- silicon boron aluminum oxynitride glass (Si₀.₆₈B₀.₂₉Al₀.₀₃O₀.₈₆₃N₀.₆₅₁): ML-r²SCAN (remark: a learned potential made the glass) static dielectric constant 5.28
- Ti(0001)/B-terminated AlB₂(0001) interface: ML-r²SCAN+rVV10 (remark: this method failed a lab check) W_sep 5.97 J/m2